At the ML-r2SCAN with HSE06's shift level, amorphous AlBPOx (Al:B:P = 45:28:27) (remark: a learned potential made the glass; this method failed a lab check) shows an estimated E_Tauc of 7.1 eV. At the ML-r2SCAN with HSE06's shift level, amorphous CaLaAlScOx (Ca:La:Al:Sc = 33:32:23:12) (remark: a learned potential made the glass; this method failed a lab check) shows an estimated E_Tauc of 5.2 eV. According to ML-r2SCAN with HSE06's shift, amorphous Ge–P–Te (29 at.% Ge, 54 at.% P and 17 at.% Te) (remark: a learned potential made the glass; this method failed a lab check) has an estimated E_Tauc of 0.6 eV. At the ML-r2SCAN with HSE06's shift level, amorphous MgHfOx (Mg:Hf = 64:36) (remark: a learned potential made the glass; this method failed a lab check) shows an estimated E_Tauc of 5.4 eV.